Surrogate-model predictions

ML-HSE06 predicts that the H interstitial as a nearest neighbour of Mn at an interstitial site in Cu2O [Pn-3m] (remark: shallow levels aren't counted) has an energy of the +1/0 transition above the valence band top of 1.47 eV. surrogate HSE06 gives C on B's site next to Ge on B's site in bulk hexagonal BN a neutral-state association energy of 1.81 eV. ML-predicted HSE06 gives a complex of a boron atom occupying a zinc site and interstitial nitrogen in crystalline InGaZnO4, with Ga and Zn ordered in rows an energy gain upon B_Zn(+1) + N_i(+2) → B_Zn–N_i(+3) of 0.16 eV. ML-estimated HSE06 predicts that As on Si's site next to Te on O's site in α-quartz SiO2 (remark: shallow levels aren't counted) has a +3/+2 thermodynamic level (from VBM) of 0.15 eV. ML-estimated HSE06 predicts that a complex of Cl replacing a N atom and Y on the Al site in wurtzite AlN [P63mc] has a binding energy (positive if they attract) (Fermi level at mid-gap) of 0.25 eV. surrogate HSE06 predicts that C at a site normally held by Zr with C substituting for O as its nearest neighbour in m-ZrO2 (remark: shallow levels aren't counted) has a transition level above valence band (+6/+4) of 1.77 eV. ML-estimated HSE06 predicts that a nearest-neighbor pair of phosphorus in place of one nitrogen atom and oxygen on the nitrogen site in β-Si3N4 has an association energy for O_N(-3) + P_N(0) → O_N–P_N(-3) of 0.87 eV. ML-predicted r2SCAN gives interstitial Ta atoms [+2] in 4H-SiC a long-range migration barrier of 2.18 eV. ML-r2SCAN predicts that the +2 state of Te_O + V_O complex in HfO2 [Pca21] (polar orthorhombic) has a long-range migration barrier of 2.4 eV. surrogate HSE06 gives the nearest-neighbour pair of Ba occupying one Zr site and substitutional N on the O site in zircon, ZrSiO4 a charge-neutral pair binding energy of 2.03 eV. surrogate HSE06 predicts that a complex of F occupying one O site and a single H interstitial at nearest-neighbour separation in fluorite CeO2 (remark: shallow levels aren't counted) has a ε(+1/0) above the valence band maximum of 3.51 eV. surrogate HSE06 predicts that the 1NN complex of As substituting for O with a vacancy left by a missing O atom in A-La2O3 (remark: shallow levels aren't counted) has a -1/-3 thermodynamic level (from VBM) of 5.05 eV. ML-predicted HSE06 gives Li on Zn's site next to Ti on Zn's site in wurtzite ZnO [P63mc] a Fermi-level-dependent binding energy at the valence band's top of 0.99 eV. ML-HSE06 gives C on In's site next to Si on O's site in bixbyite In2O3 [Ia-3] a binding energy (positive if they attract) (Fermi level at the conduction band's bottom) of 2.8 eV. ML-estimated HSE06 predicts that a nearest-neighbor pair of C replacing an O atom and Be at a Sn site in cassiterite (SnO2) (remark: shallow levels aren't counted) has a transition level above valence band (+2/0) of 2.53 eV. ML-predicted HSE06 gives one Cl atom in place of a host N atom and F substituting for N on neighbouring sites in wurtzite GaN [P63mc] (remark: shallow levels aren't counted) a transition level above valence band (+4/+2) of 1.56 eV. ML-estimated HSE06 gives a complex of Al at a Hf site and Sn replacing a Si atom in HfSiO4 [I41/amd] (remark: shallow levels aren't counted) a transition level above valence band (-1/-3) of 6.02 eV. surrogate HSE06 gives Mn at an interstitial site and a single B atom replacing Al on neighbouring sites in θ-Al2O3 (remark: shallow levels aren't counted) a 0/-1 charge-state transition energy above the VBM of 6.21 eV. estimated HSE06 predicts that the Pd_Ge substitutional defect as a nearest neighbour of Sn occupying one Ge site in diamond-cubic Ge has a binding energy associated with Pd_Ge(-1) + Sn_Ge(0) → Pd_Ge–Sn_Ge(-1) of 0.11 eV. ML-predicted HSE06 predicts that C replacing a S atom paired with substitutional La on the W sublattice in 2H-WS2 has a neutral binding energy of 1.18 eV. estimated HSE06 predicts that substitutional N on the As site with a single Ba atom replacing Ga as its nearest neighbour in zinc-blende GaAs [F-43m] (remark: shallow levels aren't counted) has a transition level above valence band (+1/0) of 0.16 eV. surrogate HSE06 predicts that a nearest-neighbor pair of Ni replacing an In atom and a Ca atom occupying an In site in zinc-blende InP [F-43m] has a binding energy with the Fermi level at the valence band's top of 0.43 eV. ML-predicted HSE06 gives the Mo_Ga substitutional defect and K on the Ga sublattice on neighbouring sites in β-Ga2O3 a charge-neutral pair binding energy of 3.93 eV. ML-estimated HSE06 predicts that a complex of a F_i interstitial and a Ni atom at an interstitial site in CaF2 [Fm-3m] has an energy gain upon F_i(0) + Ni_i(+2) → F_i–Ni_i(+2) of 1.17 eV. ML-predicted HSE06 gives the Pd_Si-Cl_i complex in diamond cubic Si a binding energy (positive if they attract) (Fermi level at the valence band's top) of 0.57 eV. ML-estimated HSE06 gives a scandium atom occupying a germanium site next to zinc replacing a germanium atom in rutile GeO2 [P42/mnm] (remark: shallow levels aren't counted) a +1/0 ionization level above the VBM of 0.2 eV. estimated r2SCAN predicts that F migration by the interstitial mechanism in NiSi2 [Fm-3m] (fluorite-type) has an activation energy for migration of 0.71 eV. surrogate HSE06 predicts that the first-neighbour pair formed by an interstitial Cu atom and one F atom in an interstitial position in HfZrO4 [Pc] (an ordered alloy) has a binding energy for all-neutral constituents of 4.23 eV. ML-estimated HSE06 gives Sc on the Y site paired with Zn on the Y site in cubic Y2O3 a charge-conserving binding energy for Sc_Y(0) + Zn_Y(-1) → Sc_Y–Zn_Y(-1) of 0.17 eV. ML-predicted HSE06 predicts that a nearest-neighbor pair of a Ta atom occupying a W site and O substituting for Se in 2H-WSe2 [P63/mmc] has a binding energy (positive if they attract) (O_Se(0) + Ta_W(-1) → O_Se–Ta_W(-1)) of 0.27 eV. ML-predicted r2SCAN predicts that P in interstitial configuration carrying total charge +5 in CdTe (zinc-blende) has a kinetic barrier to long-range diffusion of 1.69 eV. ML-estimated HSE06 predicts that a C atom occupying a Si site next to N substituting for Si in SiGe, ordered as zinc blende (the real alloy is random) has a binding energy (positive if they attract) (Fermi level at the conduction band's bottom) of 0.18 eV.